# Machine-learning estimates for possibly hypothetical materials

Task: estimate the ML-r2SCAN+rVV10 result for La8H12CdP6Te4S2 (P21/c).
Answer: bulk modulus B_0 42.5 GPa

Task: estimate the ML-r²SCAN result for SrPd2Al9 (#160).
Answer: bulk modulus B_0 89 GPa

Q: What does ML-r²SCAN give for Sc3PdAl2 (P4/mmm)?
A: The bulk modulus B_0 is 92 GPa.

Task: estimate the ML-r²SCAN result for HgThV2O8 (#119).
Answer: bulk modulus B_0 127 GPa

Task: estimate the ML-r2SCAN+rVV10 result for Rb2NaBi2LaS6 (P-3m1).
Answer: bulk modulus B_0 43.5 GPa

Task: estimate the ML-r²SCAN result for Ti5Pt2Cu3In3Si2 (Cm).
Answer: bulk modulus B_0 139 GPa

Task: estimate the ML-r2SCAN+U+rVV10 result for Cu4NiO5 (#66).
Answer: bulk modulus B_0 155 GPa

Q: What does ML-r2SCAN+rVV10 give for Y15Al4Mo3N8 (#82)?
A: The bulk modulus B_0 is 110 GPa.

Task: estimate the ML-r2SCAN+rVV10 result for K4Tl6Sn7Se3S12 (#63).
Answer: bulk modulus B_0 26.1 GPa

Q: What does ML-r2SCAN+U+rVV10 give for Li5TaO6 (C2/m)?
A: The bulk modulus B_0 is 94 GPa.

Q: What does ML-r²SCAN give for Cu5Cd3 (#15)?
A: The bulk modulus B_0 is 113 GPa.

Q: What does ML-r²SCAN give for Sr2AlB3Se2S6 (#125)?
A: The bulk modulus B_0 is 42.1 GPa.